# Learned estimates of DFT results (not simulated directly)

ML-r²SCAN+rVV10 with HSE06 band edges gives a film of cubic nickel monoaluminide (110) on rhombohedral BiAlO₃ (112̄0) (remark: this method failed a lab check) a Schottky barrier to the conduction band of 0.8 eV.
ML-r²SCAN+rVV10 with HSE06 band edges predicts that a film of cubic holmium monotelluride (100) on hexagonal cadmium sulfide (112̄0) (remark: this method failed a lab check; 4f levels left out) has a Schottky barrier to the conduction band of -0.1 eV.
ML-r²SCAN+rVV10 with HSE06 band edges gives Pm-3m LaMg(110) on Fm-3m MgO(100) (remark: this method failed a lab check) a Schottky barrier to the conduction band of 2.2 eV.
ML-r²SCAN+rVV10 with HSE06 band edges gives a film of tetragonal molybdenum dioxide (100) on orthorhombic aluminum tantalate (001) (remark: this method failed a lab check) a Schottky barrier to the conduction band of 1.9 eV.